Learned estimates of DFT results for known or invented materials (not first-principles results):

Task: estimate the ML-r2SCAN+rVV10 result for Zr₅BSb₃ (P6₃/mcm, no. 193) (remark: without LO-TO splitting).
Answer: top optical phonon 524 cm⁻¹

Task: estimate the ML-r2SCAN result for the YIn₃/InGaP₂ (110) contact.
Answer: interface energy 0.3 J/m²

Q: What does ML-r2SCANh give for InAl₂As₃ (Cc, no. 9)?
A: The static permittivity is 11.

Q: What does ML-r2SCAN give for amorphous B₀.₄₆Hf₀.₃₂Zr₀.₂₂OxNy (N/(N+O) = 0.27) (remark: a learned potential made the glass)?
A: The static dielectric constant is 15.

Q: What does ML-r2SCAN give for Pd₄Se (111) (Fdd2, no. 43)?
A: The work function is 4.9 eV.

Task: estimate the ML-r2SCAN+rVV10 with HSE06 band edges result for Ag (111)/BeO (112̄0) (wurtzite type).
Answer: electron barrier 5.0 eV

Task: estimate the ML-r2SCAN+rVV10 result for GaCl₂F (Pnna, no. 52).
Answer: mean electron mass 0.6 electron masses

Task: estimate the ML-r2SCAN result for La₆P₂Se₃S (C2/m, no. 12) (remark: without LO-TO splitting).
Answer: top optical phonon 260 cm⁻¹

Q: What does ML-r2SCAN give for amorphous Sb77Y20La3 oxide (remark: a learned potential made the glass)?
A: The estimated gap with tail states is 2.7 eV.

Task: estimate the ML-r2SCAN+rVV10 result for Ag (001)/C-terminated MoC (0001) (tungsten carbide type) (remark: this method failed a lab check).
Answer: work of separation 2.7 J/m²

Q: What does ML-DD-RSH-CAM give for an Au-on-Ge substitution (AuGe) in Ag₂GeTeCa₂ (P1̄, no. 2) (remark: further charges may be stable)?
A: The transition level above valence band (+1/0) is 0.1 eV.

Task: estimate the ML-r2SCAN result for Cs₃Be₄Ge₃TeS₁₁ (C2/m, no. 12).
Answer: hole mass 5 m_e

Q: What does ML-r2SCAN+rVV10 give for LiMgPaS₄ (Imma, no. 74)?
A: The hole mass is 1.5 m_e.

Q: What does ML-r2SCAN+rVV10 with HSE06 band edges give for body-centered tetragonal In (101) on top of cubic Li₂Se (111) (remark: this method failed a lab check)?
A: The electron barrier is 1.8 eV.

Q: What does ML-r2SCAN give for the (110) surface of Mn2IrNi (Cmmm)?
A: The surface energy is 2.4 J/m².

Task: estimate the ML-HSE06 result for a Si-on-As substitution (SiAs) in Ga₂AsP (R3m, no. 160) (remark: further charges may be stable).
Answer: transition level above valence band (0/-1) 0.1 eV

Task: estimate the ML-r2SCAN result for LiFeSe₂ (101̄) (P1, no. 1).
Answer: surface energy 0.3 J/m²

Q: What does ML-r2SCAN with hybrid band edges give for amorphous Sr0.7Ho0.3O1.15 on 4H-SiC (remark: a learned potential made the glass; this method failed a lab check; 4f levels left out)?
A: The electron barrier is -0.6 eV.

Task: estimate the ML-r2SCAN result for Rb₂NaYH₆ (103) (P4/mmm, no. 123).
Answer: surface energy 0.3 J/m²

Task: estimate the ML-r2SCAN+rVV10 result for amorphous Sn₀.₇₈P₀.₁₅Ba₀.₀₇O₂.₀₀₅ (remark: a learned potential made the glass).
Answer: Young's modulus 96 GPa

Q: What does ML-r2SCAN give for palladium dissolved at low concentration in fcc In?
A: The heat of solution from its element is -0.6 eV.

Q: What does ML-r2SCAN+U give for Cd₂V₂O₇ (C2/m, no. 12)?
A: The mean electron mass is 2.3 electron masses.

Task: estimate the ML-r2SCAN with HSE06 band edges result for a Cl-on-O substitution (ClO) in SrMgO₂ (Cmcm, no. 63) (growth conditions giving the lowest defect formation energy) (remark: further charges may be stable).
Answer: formation energy with Fermi level in mid gap 0.4 eV

Q: What does ML-r2SCAN give for crystalline Hf₃WN₄ on Al₂O₃ (remark: a learned potential made the glass)?
A: The unrelaxed work of separation is 1.1 J/m².

Task: estimate the ML-r2SCAN+rVV10 result for amorphous Ga₁₃In₈Se₇₄Sn₅ (remark: a learned potential made the glass).
Answer: formation energy -0.3 eV/atom

Task: estimate the ML-r2SCAN result for HfAgSi (112) (I4/mmm, no. 139).
Answer: surface energy 1.5 J/m²

Q: What does ML-RPBE give for the (0001) surface of Ba3MnAlGaSn13 (P-3m1)?
A: The adsorption energy of H by RPBE is 0.1 eV.

Task: estimate the ML-r2SCAN result for the a-SiO₂/a-HfO₂ heterostructure with a ternary oxide interlayer of 75 cation% Nb and 25 cation% Ti (remark: a learned potential made the glass; this method failed a lab check; the HfO2 is largely crystalline).
Answer: threshold shift -0.20 V

Q: What does ML-r2SCAN give for amorphous Si₀.₇₃Y₀.₂₇OxNy (N/(N+O) = 0.37) (remark: a learned potential made the glass)?
A: The formation energy is -2.4 eV/atom.

Q: What does ML-HSE06 on a learned potential's paths give for F interstitial migration in Na₂OsF₇ (P3̄, no. 147) (ion charge: -1, path: the easiest)?
A: The migration barrier is 0.4 eV.

Q: What does ML-r2SCAN give for a neutral Pt vacancy defect (VPt) in RuRh₄Pt₇ (P3̄m1, no. 164) (Pt-rich conditions)?
A: The defect formation energy is 1.1 eV.

Task: estimate the ML-r2SCAN+rVV10 with HSE06 band edges result for tetragonal ZrAl₃ (001) on top of TiO₂ (110) (P4₂/mnm) (remark: this method failed a lab check).
Answer: electron barrier 0.4 eV